A fitted model's guesses

crystal & symmetry & theory & result \\
\hline
Cs2 F6 Ti1 & P$\bar{3}$m1, #164 & ML-r2SCAN & predicted band gap volume deformation potential -0.30 eV \\
Li3ZnNi3O6 & R-3c & ML-r2SCAN & hole density-of-states effective mass 3.9 m0 \\
F13 Rb1 Te4 & P$\bar{6}$2c, #190 & ML-r²SCAN shifted to the HSE06 gap & birefringence Δn at long wavelengths 0.099 \\
Cr2 Ni1 O8 Sr1 & R$\bar{3}$, #148 & ML-r²SCAN+U shifted to the HSE06 gap & maximum theoretical PV efficiency for a 0.5-micrometer-thick absorber (direct absorption only) 0.7 % \\